# Approximate values from a learned model (not calculations)

Formula, Symmetry, System, Method, Remark, Result
tungsten carbide, "Immm, orthorhombic", (110)-oriented surface, ML-PBEsol, -, electron work function 4.70 eV
Ir2LiAs, "Pmn21, orthorhombic", -, ML-r2SCAN, -, Drude plasma frequency calculated with r2SCAN 3.41 eV
glassy Ge0.61Ta0.23La0.16O1.43N0.4, -, -, an ML model of a learned potential, -, dens. 5.34 g/cm³
GaGd3O6, "Cmc21, orthorhombic", "neutral vacant O site (Va_O), μ_O at the O-rich limit", ML-r2SCAN, -, defect formation energy 5.03 eV
"glassy HfO2–TiO2–Y2O3 (57 mol% HfO2, 35.5 mol% TiO2, 7.5 mol% Y2O3)", -, -, ML-r2SCAN with HSE06's shift, a learned potential made the glass; this method failed a lab check, predicted E_Tauc 4.34 eV
amorphous Si76Ti24 at 2.263 g/cm³, -, -, ML-r2SCAN, a learned potential made the glass, static dielectric constant ε0 19.1
P63/mmc Ti(0001) on P42/mnm ZnF2(101), -, -, ML-r2SCAN+rVV10 with HSE06 band edges, this method failed a lab check, n-type barrier height 0.99 eV
PdV4Te, "Pnma, orthorhombic", (001)-oriented surface, ML-RPBE, -, DFT-RPBE adsorption energy E_ads of N -0.92 eV
ordered Na4Br0.25Cl1.75O, "P-4, tetragonal", "(110)-oriented surface, from the bulk band edges", ML-HSE06, -, ionization potential 4.83 eV
Rh2Pd4SnNi2Ti3, "P21/c, monoclinic", -, ML-r2SCAN, -, heat of formation -0.60 eV/atom
amorphous La52Si48 oxynitride with 34% N, -, -, an ML model of a learned potential, -, dens. 4.94 g/cm³
Pd2V3Ti3, "Pmm2, orthorhombic", -, ML-r2SCAN, -, predicted band gap Eg 0.00 eV
C4H14F2N2O10Sb2U2, "P-1, triclinic", (100)-oriented surface, ML-r2SCAN+rVV10, -, specific surface energy 0.24 J/m^2
Ga4HgP4S, "R-3c, rhombohedral", "(02-21)-oriented surface, from the bulk band edges", ML-HSE06, -, ionization potential 5.68 eV
monolayer GaTe/Ru(0001) interface, -, -, ML-r2SCAN+rVV10, -, unrelaxed W_sep 1.37 J/m^2
glassy Ga10Ge32Te21S37 (at.%), -, -, ML-r2SCAN+D3, a learned potential made the glass, formation energy -0.23 eV/atom
"interface of MgS0.375Te0.625 with In0.75Al0.25As, pseudomorphic on GaSb(001)", -, -, ML-HSE06 with spin–orbit coupling, this method failed a lab check, VBO (first layer relative to the second layer) -0.80 eV
ordered VZn0.4Cd0.6AgO4, "C2/c, monoclinic", (310)-oriented surface, ML-r2SCAN, -, ionization potential 6.05 eV
Mg3CaGe, "P4/nmm, tetragonal", -, ML-r2SCAN, -, predicted band gap Eg 0.00 eV
GeAs2Se3, "P41212, tetragonal", (112)-oriented surface, ML-r2SCAN+rVV10, -, ionization potential 5.32 eV
Sr2Ta5O9, P4/mmm, -, ML-r2SCAN, -, mean linear CTE at 300 K 6.6 ×10⁻⁶ K⁻¹
Ca8B3N8, C2/m, (11-2) surface, ML-r2SCAN+rVV10, -, electron work function 2.38 eV
TiPd3Ca6O12, "P-1, triclinic", (10-1)-oriented surface, ML-r2SCAN, -, ionization potential 3.71 eV
SnCu2O4, "C2/c, monoclinic", (001)-oriented surface, an ML model of the study of adsorption in HSE06 (starting from r2SCAN's structures), -, CO adsorption energy (HSE06) -0.75 eV
melt-quenched amorphous Cu64Ta30Zr6 (at.%), -, -, ML-r2SCAN, a learned potential made the glass, dens. 11.61 g/cm³
ZrMn11B, P1, (120) surface, ML-r2SCAN, -, electron work function 3.95 eV
Mo2Sb2O11, "R-3m, rhombohedral", -, ML-r2SCAN, -, mean linear CTE at 300 K 6.5 ×10⁻⁶ K⁻¹
NdV3O9, C2221, (100) surface, ML-r2SCAN, 4f levels left out, ionization potential 8.35 eV
ordered Rb0.4Li0.6F, "Ibam, orthorhombic", F self-interstitial (F_i), ML-HSE06, further charges may be stable, (−1/0) acceptor level above the valence band 2.22 eV
HfSc2Te4, "C2/m, monoclinic", -, ML-HSE06+D3, -, predicted band gap Eg 0.00 eV
ordered Cd0.5Zn0.5S, "P-4m2, tetragonal", substitutional Tl on the Cd site (Tl_Cd), "an ML model of the study of a defect (r2SCAN, against HSE06's band edges, with one trapped carrier's self-interaction removed)", further charges may be stable, E_f(defect) at EF = (EV + EC)/2 for the most favorable chemical potentials 0.35 eV
amorphous SiO2/HfO2 stack with an oxide layer whose cations are 75% silver and 25% zirconium, -, -, ML-r2SCAN, a learned potential made the glass; this method failed a lab check; the HfO2 is largely crystalline, Vth change -0.843 V